# Approximate values from a learned model for real and hypothetical materials (not calculations)

When Cs$_{12}$K$_8$Br$_{10}$O$_5$ (P2$_1$/c) is calculated with ML-r2SCAN+rVV10, the ε$_s$ is 8.2. When Sm$_3$Nb$_2$Bi$_3$O$_{14}$ (R3) is calculated with ML-r²SCAN, the ε$_s$ is 49.4. We ran ML-r2SCAN+rVV10 and HSE06 on SnIr$_2$F$_{12}$ (P$\bar{1}$) and found that its ε$_s$ is 4.98. We ran ML-r²SCAN on BYO$_3$ (P2$_1$/m) and found that its ε$_s$ is 10.2. When CaMg$_3$Bi$_2$Sb$_2$O$_{12}$ (R3) is calculated with ML-r²SCAN, the ε$_s$ is 21.8. When NaMnAlO$_4$ (Pmmn) is calculated with ML-r²SCAN, the ε$_s$ is 9.5. When β-HfB$_2$O$_5$ is calculated with ML-r2SCANh, the ε$_s$ is 10.8. When GaSbO$_4$ (Imma) is calculated with ML-r2SCAN+U, with HSE06's ε∞, the ε$_s$ is 10.0. When NiGeO3 (R-3) is calculated with ML-HSE06, the ε$_s$ is 10.6. We ran ML-r2SCANh on Ba$_2$CaGa$_2$O$_6$ (I4/mmm) and found that its ε$_s$ is 15.7. We ran ML-HSE06 on Nb$_2$NiAsO$_9$ (P2$_1$2$_1$2$_1$) and found that its ε$_s$ is 20.0. We ran ML-r²SCAN on GdWO$_4$I (C2/m) and found that its ε$_s$ is 10.6. When CdZn3O4 (P3m1) is calculated with ML-r²SCAN, the ε$_s$ is 10.5. When Sr$_2$Bi$_2$Te$_2$O$_{11}$ (P2$_1$2$_1$2$_1$) is calculated with ML-r²SCAN, the ε$_s$ is 18.7. We ran ML-r²SCAN on C16H17N5O2 (Cc) and found that its ε$_s$ is 4.05. We ran ML-r²SCAN on Rb$_4$As$_2$O$_7$ (P$\bar{3}$m1) and found that its ε$_s$ is 7.3. When Pb3ZnTe8 (R-3) is calculated with ML-HSEsol, the ε$_s$ is 44.8. We ran ML-r2SCAN and r2SCAN+rVV10 on W$_3$MoSe$_2$S$_6$ (P$\bar{6}$m2) and found that its ε$_s$ is 11.1. When PB (F-43m) is calculated with ML-HSEsol, the ε$_s$ is 8.6. We ran ML-r²SCAN on AgHgVO$_4$ (I$\bar{4}$) and found that its ε$_s$ is 14.0. We ran ML-r2SCAN, with HSE06's ε∞ on TiNbSbO$_6$ (R3m) and found that its ε$_s$ is 59.5. When CaBr$_2$F$_8$ (I422) is calculated with ML-r2SCAN and r2SCAN+rVV10, the ε$_s$ is 6.32. When SrMo$_2$O$_5$ (P$\bar{1}$) is calculated with ML-r²SCAN, the ε$_s$ is 17.1. When C6H4CdN4S2 (P21/m) is calculated with ML-r2SCAN and r2SCAN+rVV10, the ε$_s$ is 5.00. We ran ML-r²SCAN on LiGdTi$_2$O$_6$ (Pmc2$_1$) and found that its ε$_s$ is 39.4. When P$_2$Se$_2$S (F$\bar{4}$3m) is calculated with ML-r2SCAN and r2SCAN+rVV10, the ε$_s$ is 17.7. We ran ML-r²SCAN on Cs$_3$Rb$_3$HfZrF$_{14}$ (P$\bar{1}$) and found that its ε$_s$ is 7.4. We ran ML-r²SCAN on C8H14I2N2 (Cmce) and found that its ε$_s$ is 4.71. When Ba$_2$MnSe$_3$ (Pnma) is calculated with ML-r2SCAN+rVV10 and HSE06, the ε$_s$ is 11.0. When PaO(BO$_3$) (C2/m) is calculated with ML-r²SCAN, the ε$_s$ is 12.7. We ran ML-r2SCAN and HSE06 on C$_{18}$H$_{20}$O$_2$ (R3) and found that its ε$_s$ is 3.62. When InGa3S6 (R3m) is calculated with ML-r2SCAN and r2SCAN+rVV10, the ε$_s$ is 13.9.